| compound | symmetry | method | surface energy [J/m2] |
|---|---|---|---|
| Mg8Zn3PdS12(1-13) | P1, no. 1 | ML-DFT (r2SCAN) | 0.64 |